# ML estimates for real and hypothetical materials (not calculations)

We ran ML-r²SCAN with HSE06's shift on amorphous Ga11Sn7Se82 (remark: a learned potential made the glass; this method failed a lab check) and found that its estimated Eg (Tauc) is 1.25 eV.
We ran ML-r2SCAN on TaW3Mo8 (#65) and found that its estimated electronic band gap is 0.00 eV.
When amorphous GeTeSe (atomic ratio Ge:Te:Se = 35:45:20) is calculated with ML-r2SCAN (remark: a learned potential made the glass), the static relative permittivity εr is 20.0.
We ran ML-r²SCAN+U+rVV10 on a learned potential's paths on migration of the palladium vacancy in PdICl (#121) (ion charge: 2, path: the easiest) and found that its migration barrier is 1.08 eV.
When TiMgPd4In2 (R-3m) is calculated with ML-r2SCAN, the intraband plasma frequency is 4.34 eV.
We ran ML-r²SCAN+rVV10 with HSE06 band edges on Ba3V2O8(0001) deposited on Cu2CdSnTe4(101) and found that its band offset VBM(Ba3V2O8) − VBM(Cu2CdSnTe4) is -1.90 eV.
We ran ML-PBEsol+U on Rb10Sc5Al5O26 (#1) (remark: without LO-TO splitting) and found that its maximum zone-center phonon frequency (no LO-TO splitting) is 1095 cm⁻¹.
When an Al(001) coating on antifluorite-type Na2O(111) is calculated with ML-r²SCAN+rVV10 with HSE06 band edges, the ΦBn is 2.53 eV.
When amorphous FeNH (atomic ratio Fe:N:H = 54:38:8, density 2.552 g/cm³) is calculated with ML-r²SCAN+rVV10 (remark: a learned potential made the glass), the formation energy relative to the pure elements is 0.08 eV/atom.
We ran ML-BEEF-vdW, on RPBE's structures on the (310) face of Zr2TaSi2 (#127) and found that its E_ads(H) from BEEF-vdW is -1.22 eV.
When Zr(0001)/CaO(100), fit 2 is calculated with ML-r²SCAN+rVV10 (remark: this method failed a lab check), the work of interfacial separation is 1.15 J m⁻².
We ran ML-r²SCAN+rVV10 on the (101) face of C10H13ClO2 (#4) and found that its ionization potential is 5.79 eV.
When Ba12ScGa7O4 (C2221) is calculated with ML-r2SCAN, the intraband plasma frequency is 1.17 eV.
We ran ML-r2SCAN on La3Pr3Al2Ge6 (#1) and found that its bulk modulus is 70 GPa.
We ran an ML model of a dielectric-dependent hybrid + spin-orbit coupling on SrTiO3/La0.5Y0.5ScO3 on GdScO3(001) (remark: this method failed a lab check) and found that its band offset CBM(La0.5Y0.5ScO3) − CBM(SrTiO3) is 2.63 eV.
We ran ML-r2SCAN on crystalline Zr3AlN4 deposited on amorphous SiO2 (remark: a learned potential made the glass) and found that its W_sep (unrelaxed) is 1.34 J m⁻².